Crystal, Symmetry, Functional, Elastic constant (C11) [GPa]
tetragonal Sc4RhZn2Al, "I422, no. 97", ML-r²SCAN, 148
tetragonal Zr2ScAg3Sb3, "I4mm, no. 107", ML-r²SCAN, 135
rhombohedral Au2Mg3Zn, "R3m, no. 160", ML-r²SCAN, 123
hexagonal Sc3RhIn3Ge2, "P-62m, no. 189", ML-r²SCAN, 163
ScHfCu2As3, R3m, ML-r²SCAN, 192
monoclinic La8In3, "C2/m, no. 12", ML-r²SCAN, 57
cubic YbCu4F12, "Im-3, no. 204", ML-r²SCAN, 162
Pd2Te3, R-3m, ML-r²SCAN, 117
cubic Ho2Tc2O7, "Fd-3m, no. 227", ML-r²SCAN, 347
MgNiPdAu, F-43m, ML-r²SCAN, 165
ScHo2CrO6, Pc, ML-r2SCAN+U, 316
Mg7Al4InGa16, P-1, ML-r²SCAN, 86
tetragonal La12AlBAs4Se6, "P4mm, no. 99", ML-r2SCAN+rVV10, 129
cubic LaHf2VGa4Au6, "Fm-3m, no. 225", ML-r²SCAN, 157
orthorhombic La5YSn6, "Immm, no. 71", ML-r²SCAN, 89
Mn2Pd3Au6, C2/m, ML-r²SCAN, 205